Learned estimates of DFT results for materials that may not exist

Crystal & Space group & Case & Method & Remark & Result \\
\hline
LaSeS & No. 14 & - & ML-GW (G0W0 from HSE06) & - & estimated band gap 0.8 eV \\
ScAlN$_2$(010) [Pmc2$_1$] [wurtzite (10-10)] with a BaI$_2$(100) [Pnma] overlayer & - & - & ML-r2SCAN+rVV10 & this method failed a lab check & work of separation 0.7 J/m² \\
BaZr6Ti3N4O3 & P4/mmm & - & ML-DFT (r2SCAN) & - & estimated band gap 0.0 eV \\
Ca4Ni3Cu & Pmm2 & (001) surface & ML-DFT (r2SCAN) & - & adsorption energy of H by r2SCAN -0.7 eV \\
Ba$_3$AlFeO$_6$ & No. 15 & - & ML-DFT (r2SCAN) & without LO-TO splitting & highest zone-center phonon 681 cm⁻¹ \\
ZrN(100)/WSi$_2$N$_4$ monolayer junction & - & - & ML-r2SCAN+rVV10 with HSE06 band edges & this method failed a lab check & electron barrier 0.0 eV \\
TlBrO$_3$ & No. 160 & - & ML-hybrid DFT (HSE06) & - & electronic permittivity 3.6 \\
CaZrO$_3$/BaHf$_{0.5}$Ti$_{0.5}$O$_3$, (001) orientation, at the in-plane lattice constant of BaTiO$_3$ & - & - & an ML model of a dielectric-dependent hybrid + spin-orbit coupling & this method failed a lab check & hole barrier from the first layer into the second -0.3 eV \\
Mg5MnB24Sb5As23 & Pbcm & - & ML-r2SCAN+rVV10 & - & hole mass 1.1 m_e \\
SrNiFe$_4$ & No. 38 & - & ML-DFT (r2SCAN) & - & plasma frequency 3.4 eV \\
TiCu$_2$Al/3C-SiC(001) interface & - & - & ML-r2SCAN with HSE06 band edges & this method failed a lab check & electron barrier 0.4 eV \\
Hf$_3$Tl$_2$C$_2$ & No. 12 & - & ML-DFT (r2SCAN) & - & bulk modulus 122 GPa \\
La3IrPt2 & C2/m & neutral Pt vacancy, Pt-rich & ML-DFT (r2SCAN) & - & formation energy 2.4 eV \\
GaPSb (Sb content 62.5%)/InAlP (In content 12.5%), (001) orientation, at the in-plane lattice constant of InP & - & - & ML-HSE06 + spin-orbit coupling & this method failed a lab check & electron barrier from the first layer into the second -0.4 eV \\
BeGaSiP$_3$ & No. 144 & - & ML-r2SCAN+rVV10 & - & hole mass 0.5 m_e \\
Cu$_2$SiS$_3$(010) [Cc]/MoS$_2$(0001) [P6$_3$/mmc] heterojunction & - & - & ML-r2SCAN+rVV10 with HSE06 band edges & - & valence offset (film less substrate) -0.4 eV \\
Ga$_3$SbO$_7$ & No. 63 & - & ML-DFT (r2SCAN) & without LO-TO splitting & highest zone-center phonon 864 cm⁻¹ \\
Nb$_{2}$O$_{5}$-TiO$_{2}$-Ta$_{2}$O$_{5}$ glass (35 mol% Nb$_{2}$O$_{5}$ and 7.9 mol% Ta$_{2}$O$_{5}$, balance TiO$_{2}$) & - & - & ML-r2SCAN with HSE06's shift & a learned potential made the glass; this method failed a lab check & estimated Tauc gap 4.1 eV \\
Co$_4$NiGa$_2$ & No. 166 & - & ML-DFT (r2SCAN) & - & bulk modulus 181 GPa \\
crystalline W$_3$YN$_4$ on an a-Al$_2$O$_3$ substrate, with 4.5 interfacial O atoms per nm² & - & - & ML-DFT (r2SCAN) & a learned potential made the glass & unrelaxed work of separation 3.5 J/m² \\
VSe$_4$ & No. 15 & - & ML-DFT (r2SCAN) & - & hole mass 2.8 m_e \\
CaZn5Si2Ag2Pd & Cmcm & - & ML-DFT (r2SCAN) & - & plasma frequency 4.4 eV \\
CaSiO$_3$ & No. 2 & $\mathrm{V_{Si}}$ & ML-hybrid DFT (HSE06) & further charges may be stable & transition level above valence band (+1/0) 1.6 eV \\
Li$_2$ZnIn$_2$S$_5$ & No. 8 & - & ML-DFT (r2SCAN) & - & estimated band gap 2.1 eV \\
MnSiO3 & Pbcn & (100) surface, from the bulk band edges & ML-hybrid DFT (HSE06) & - & ionization energy 5.5 eV \\
YGa$_2$(10$\bar{1}$1) [P6/mmm]/BiOF(001) [P4/nmm] interface, coincidence cell 2 & - & - & ML-r2SCAN+rVV10 with HSE06 band edges & this method failed a lab check & electron barrier 0.3 eV \\
MgO(100) [Fm$\bar{3}$m] with a MnAl(001) [P4/mmm] overlayer & - & - & ML-r2SCAN+rVV10 & this method failed a lab check & work of separation 0.8 J/m² \\
C12H20CuBr10O6 & P-1 & - & ML-r2SCAN+rVV10 & - & hole mass 11 m_e \\
NdPdTl2 & Cmcm & (010) surface & ML-DFT (r2SCAN) & - & work function 3.5 eV \\
Zn$_{0.0625}$Mg$_{0.9375}$S$_{0.875}$Se$_{0.125}$/InAsP (P content 37.5%), (001) orientation, at the in-plane lattice constant of GaAs & - & - & ML-HSE06 + spin-orbit coupling & this method failed a lab check & electron barrier from the first layer into the second -1.0 eV \\
a-Al$_8$Ge$_8$Sb$_{14}$Se$_{70}$ & - & - & ML-hybrid DFT (HSE06) & a learned potential made the glass & estimated gap without tail states 2.0 eV \\
RuAl(110) coating on CoSi(110) (FeSi structure) & - & - & ML-r2SCAN+rVV10 & this method failed a lab check & work of separation 3.8 J/m² \\